Estimated by a model fitted to DFT

When I4/mmm TiGa3(101) on Pmn21 Cu2MgSiS4(010) is calculated with ML-predicted r2SCAN+rVV10 (remark: this method failed a lab check: work of separation), the work of separation (WoS) is 1.04 J/m^2.